Approximate values from a learned model

Formula, Method, Remark, Result
junction between NaSbO3 and LaGaO3 (substrate: KTaO3(001)), an ML model of a dielectric-dependent hybrid with spin–orbit coupling, this method failed a lab check, E_v(NaSbO3) - E_v(LaGaO3) -0.57 eV
amorphous Ge2In2O7 on monolayer WSe2, ML-r²SCAN with hybrid band edges, a learned potential made the glass; this method failed a lab check, "conduction band offset (CBO, Ge2In2O7 relative to WSe2) -1.29 eV"